* SrHf4S9(10-10) slab in P321, from the bulk band edges: ML-r²SCAN E_vac − E_VBM 6.35 eV
* non-crystalline Al18.1Zr15.5Zn4.2O62.3: ML-r²SCAN (remark: a learned potential made the glass) static dielectric constant 15.3
* beta-NaFeO2-type LISe, Br-on-Se substitution (Br_Se): ML-r2SCAN+rVV10 with HSE06 band edges (remark: further charges may be stable) (0/-1) acceptor level above the valence band 2.26 eV
* Cs2UO2Se2 in C2/m, Cs vacancy (V_Cs): ML-r2SCAN+rVV10 with HSE06 band edges (remark: further charges may be stable) (0/-1) acceptor level above the valence band 0.60 eV
* BaHfF6 (barium hexafluorohafnate) in R-3: ML-r²SCAN (remark: without LO-TO splitting) maximum zone-center phonon frequency (no LO-TO splitting) 579 cm⁻¹
* PbZrxTi1−xO3 (x = 0.75)/AgNbO3 interface (substrate: SrSnO3(001)): an ML model of a dielectric-dependent hybrid + SOC (remark: this method failed a lab check) conduction band offset (AgNbO3 relative to PbZr0.75Ti0.25O3) -1.06 eV
* In3Pt in P6_3/mmc: ML-r²SCAN shear modulus μ 22.4 GPa
* Sc3CoC4 in contact with Ga2AsSb(001): ML-r2SCAN with HSE06 band edges (remark: this method failed a lab check) electron Schottky barrier -0.05 eV
* LiHo3Ge2O8F2 in C2/c, Sb-on-Ge substitution (Sb_Ge): ML-HSE (remark: further charges may be stable; 4f levels left out) (0/-1) acceptor level above the valence band 4.18 eV
* PtAs2 (platinum diarsenide) in Pa-3, interstitial H atom (H_i): ML-HSE (remark: further charges may be stable) (+1/0) donor level above the valence band 0.60 eV
* YPtAg in Pnma: ML-r²SCAN K0 110 GPa
* Ir(111)/Li3PO4(010) (lithiophosphate type): ML-r2SCAN+rVV10 (remark: this method failed a lab check) work of interfacial separation per unit area 0.73 J/m2